Machine-learning estimates, not calculations

Compound, Method, Remark, W_sep [J/m^2]
Ni2B(101) grown on orthorhombic BaTiO3(100), ML-r²SCAN+rVV10, this method failed a lab check: work of separation, 1.96
NbIr(100) grown on In(101), ML-r²SCAN+rVV10, -, 3.43
HgF2(111) grown on monoclinic BiVO4(010), ML-r²SCAN+rVV10, -, 0.71
K2MgH4(001) grown on RuS2(100), ML-r²SCAN+rVV10, -, 0.51
Si-terminated CoSi(111) (FeSi structure)/Ca(001) interface, ML-r²SCAN+rVV10, "this method has passed no lab check, and failed one on pairs that react", 2.67
I41/amd Sn(101) on Ama2 Sr2GeSe4(100), ML-r²SCAN+rVV10, this method failed a lab check: work of separation, 0.49
P63/mcm Ti5Si3(10-10) on Pa-3 PdAs2(110), ML-r²SCAN+rVV10, -, 3.26
Ti2C(110) grown on Fe3Al2Si4(010), ML-r²SCAN+rVV10, -, 4.31
P63/mmc Ta2GaC(0001) on Fd-3m ZrMo2(111), ML-r²SCAN+rVV10, -, 6.21
Y3Ge5(001) grown on YbIn(100), ML-r²SCAN+rVV10, -, 1.99
RuO2(101) grown on Ta2Te3(20-1), ML-r²SCAN+rVV10, -, 0.47
CoSi2(110) grown on Co2B(211), ML-r²SCAN+rVV10, -, 4.35
Fe3C(010) grown on Na2Se(110), ML-r²SCAN+rVV10, this method failed a lab check: work of separation, 1.24
Mo(110) grown on Zr(0001), ML-r²SCAN+rVV10, -, 4.47
monoclinic MoO2(10-1) grown on Y2BiO2(101), ML-r²SCAN+rVV10, -, 1.57
Sc3InN(110) grown on CuInTe2(001), ML-r²SCAN+rVV10, this method failed a lab check: work of separation, 2.24